Surrogate-model predictions

{"formula": "alpha-Al2O3", "sg": "R-3c", "case": "C on Al's site next to interstitial Na", "xc": "estimated HSE06", "remark": "shallow levels aren't counted", "transition level above valence band (+3/+2) [eV]": 0.17}
{"formula": "monoclinic HfO2", "sg": "P21/c", "case": "Ca on Hf's site next to P on O's site", "xc": "estimated HSE06", "remark": "shallow levels aren't counted", "transition level above valence band (-1/-3) [eV]": 3.21}
{"formula": "diamond cubic silicon", "sg": "Fd3̄m", "case": "Au_Si-Pd_Si", "xc": "ML-predicted HSE06", "remark": "shallow levels aren't counted", "transition level above valence band (+1/0) [eV]": 0.33}